Estimates from a network trained on simulations for known or invented materials (not simulated directly)

glassy Te-As-Se-Ge (24 at.% As, 21 at.% Se and 18 at.% Ge, balance Te) was studied in ML-r²SCAN+rVV10 (remark: a learned potential made the glass), where its energy of formation from the elements equals 0.01 eV atom⁻¹.

Within ML-r²SCAN+rVV10, amorphous H55Si14C15N16 at 1.844 g/cm³ (remark: a learned potential made the glass) is found to have an energy of formation from the elements of -0.38 eV atom⁻¹.

amorphous Sn52As29In19 oxide was studied in ML-r²SCAN+rVV10 (remark: a learned potential made the glass), where its energy of formation from the elements equals -1.72 eV atom⁻¹.

glassy tantalum silicon hafnium oxide (Ta0.62Si0.28Hf0.1O2.31) was studied in ML-r²SCAN+rVV10 (remark: a learned potential made the glass), where its energy of formation from the elements equals -3.06 eV atom⁻¹.

amorphous Si54Al46 oxynitride with 22% N was studied in ML-r²SCAN+rVV10 (remark: a learned potential made the glass), where its energy of formation from the elements equals -2.59 eV atom⁻¹.

glassy SiB0.225C1.275 (ρ = 1.640 g/cm³) was studied in ML-r²SCAN+rVV10 (remark: a learned potential made the glass), where its energy of formation from the elements equals 0.41 eV atom⁻¹.

amorphous Co54B19Fe19Sc8 was studied in ML-DFT-r2SCAN (remark: a learned potential made the glass), where its energy of formation from the elements equals -0.05 eV atom⁻¹.

amorphous Si88B9Al3 oxynitride with 38% N was studied in ML-r²SCAN+rVV10 (remark: a learned potential made the glass), where its energy of formation from the elements equals -2.11 eV atom⁻¹.

Within ML-r²SCAN+rVV10, amorphous Sb50Hf31Zn13Ge6 oxide (remark: a learned potential made the glass) is found to have an energy of formation from the elements of -2.21 eV atom⁻¹.

Within ML-DFT-r2SCAN, amorphous Zr52Au19N14Mg15 (remark: a learned potential made the glass) is found to have an energy of formation from the elements of -0.65 eV atom⁻¹.

amorphous Fe62Cr15B16Si7 was studied in ML-DFT-r2SCAN (remark: a learned potential made the glass), where its energy of formation from the elements equals 0.07 eV atom⁻¹.

glassy aluminum phosphorus tantalum oxide (Al0.58P0.37Ta0.05O1.92) was studied in ML-r²SCAN+rVV10 (remark: a learned potential made the glass), where its energy of formation from the elements equals -2.90 eV atom⁻¹.

Within ML-DFT-r2SCAN, non-crystalline Fe-B-Ta (34 at.% B and 22 at.% Ta, balance Fe) (remark: a learned potential made the glass) is found to have an energy of formation from the elements of -0.10 eV atom⁻¹.

glassy tantalum aluminum zirconium niobium oxide (Ta0.44Al0.32Zr0.18Nb0.06O2.09) was studied in ML-r²SCAN+rVV10 (remark: a learned potential made the glass), where its energy of formation from the elements equals -3.17 eV atom⁻¹.

amorphous La81Y19 oxynitride with 59% N was studied in ML-r²SCAN+rVV10 (remark: a learned potential made the glass), where its energy of formation from the elements equals -2.29 eV atom⁻¹.

glassy Si34Mg3O47.3N15.8 was studied in ML-r²SCAN+rVV10 (remark: a learned potential made the glass), where its energy of formation from the elements equals -2.40 eV atom⁻¹.